# ML estimates for possibly hypothetical materials

Pd₃Mo on an a-HfSiO₄ substrate by ML-r²SCAN (remark: a learned potential made the glass; this method failed a lab check) => effective work function 4.75 eV
Fddd TiGe2(111) on P42/nmc ZrO2(100), fit 2 by ML-r2SCAN+rVV10 (remark: this method failed a lab check) => W_sep 0.91 J/m²
RhIr2Zn5 (I4/mmm) by ML-r²SCAN => Drude plasma frequency 4.78 eV
HoCo₃O₂ (Cmcm, no. 63) by ML-r²SCAN => intrinsic resistivity at 300 K 51 μΩ-cm
LiSc₂AsS₂(011̄8) slab (R3̄m, no. 166) by ML-r²SCAN => valence band maximum below the vacuum level 4.65 eV
LiCd₂GaS₄ (Pmn2₁, no. 31) by ML-r2SCAN and HSE06 => electronic dielectric constant 4.73
Rb2CeO3 (C2/m) by ML-HSE06, on the structure from r2SCAN => electronic contribution to the relative permittivity at the HSE06 level 3.47
monolayer PdSe2 on Ta2Se by ML-r2SCAN+rVV10 with HSE06 band edges (remark: this method failed a lab check) => n-type Schottky barrier height 0.60 eV